compound, space group, functional, formation energy [eV per atom]
RhVO4, Imma, ML-r2SCAN+U, -1.75
Mn2(SO4)3, #14, ML-r2SCAN+U, -1.68